crystal & space group & case & method & remark & result \\
\hline
Nb3Au on InAlAs2(001) & - & - & ML-r²SCAN with HSE06 band edges & this method failed a lab check & n-type Schottky barrier 0.55 eV \\
hexagonal GdSc2Co5SiGe4 & P-6m2, No. 187 & - & ML-r²SCAN & - & E_f -0.57 eV atom⁻¹ \\
(311) cubic Mn2Fe2O7 surface & Fd-3m, No. 227 & from the bulk band edges & ML-HSE & - & ionization energy 7.51 eV \\
(111) cubic V20Ga3B6 surface & Fm-3m, No. 225 & - & an ML model of the study of adsorption in HSE06 (starting from r²SCAN's structures) & - & S adsorption energy (HSE06) -3.74 eV \\
orthorhombic Ba2Al6Se7S4 & Aea2, No. 41 & - & ML-HSE & - & estimated bandgap energy 3.85 eV \\
hexagonal BaO & P63mc, No. 186 & O vacancy (V_O) diffusion, ion charge: -2, path: the easiest & ML-r²SCAN on a learned potential's paths & - & migration energy ΔEm 0.76 eV \\
tetragonal BaSr3Ca32 & I4/mmm, No. 139 & - & ML-r²SCAN & - & estimated bandgap energy 0.00 eV \\
monoclinic Rb3ThPu2S6 & C2/m, No. 12 & - & ML-r²SCAN+rVV10 & - & ωp 0.64 eV \\
R-3 ZnPtF6(01-12) grown on C2/m Y2Si2O7(010) & - & - & ML-r²SCAN+rVV10 with HSE06 band edges & - & barrier height for holes going from ZnPtF6 to Y2Si2O7 -1.97 eV \\
C3F8HfN5O2 & P21 & - & ML-HSE & - & estimated bandgap energy 3.58 eV \\
amorphous Si–Sb–Te (19 at.% Si, 61 at.% Sb and 20 at.% Te) & - & - & ML-r²SCAN with HSE06's shift & a learned potential made the glass; this method failed a lab check & estimated Tauc-plot optical bandgap 0.29 eV \\
tetragonal YNbO4 & I41/a, No. 88 & Mo substitutional on Nb (Mo_Nb) & ML-r²SCAN with HSE06 band edges & further charges may be stable & transition level ε(−1/0) measured from the VBM 4.61 eV \\
CdSe(000-1) contacted by MgPd & - & - & ML-r²SCAN & - & interfacial energy 0.15 J m-2 \\
interface of Ga0.1875In0.8125As with Al0.25In0.75Sb, coherently strained to (001)-oriented InP & - & - & ML-HSE06 + SOC & this method failed a lab check & barrier height for holes going from In0.8125Ga0.1875As to In0.75Al0.25Sb -0.90 eV \\
CdSe(0001) contacted by Ag3Sb & - & - & ML-r²SCAN with HSE06 band edges & this method failed a lab check & n-type Schottky barrier 0.05 eV \\
single-layer PtSe2 in contact with Ni(110) & - & - & ML-r²SCAN+rVV10 with HSE06 band edges & this method failed a lab check & n-type Schottky barrier 1.10 eV \\
amorphous Ge–Si–Sb–Se (30 at.% Ge, 10 at.% Si, 16 at.% Sb and 44 at.% Se) & - & - & ML-r²SCAN+D3 & a learned potential made the glass & ΔE_form -0.11 eV atom⁻¹ \\
interface of Al0.5In0.5P with In0.5625Ga0.4375As0.125P0.875, coherently strained to (110)-oriented InP & - & - & ML-HSE06 + SOC & this method failed a lab check & barrier height for holes going from In0.5Al0.5P to In0.5625Ga0.4375As0.125P0.875 -0.29 eV \\
H3PSe4 & Pmn21 & (110) surface & ML-r²SCAN & - & ionization energy 5.91 eV \\
single-layer SnO in contact with CuZn(110) & - & - & ML-r²SCAN+rVV10 with HSE06 band edges & this method failed a lab check & n-type Schottky barrier 1.44 eV \\
tetragonal H8Mg & I4/mmm, No. 139 & - & ML-r²SCAN & - & E_f -0.06 eV atom⁻¹ \\
Ni(111) on BeAl2O4(101) & - & - & ML-r²SCAN+rVV10 with HSE06 band edges & - & n-type Schottky barrier 4.72 eV \\
InAlAs2(001) contacted by HfGa3 & - & - & ML-r²SCAN with HSE06 band edges & this method failed a lab check & n-type Schottky barrier 0.51 eV \\
single-layer ZrNCl in contact with Pt3Sn(111) & - & - & ML-r²SCAN+rVV10 & - & rigid work of separation 0.32 J m-2 \\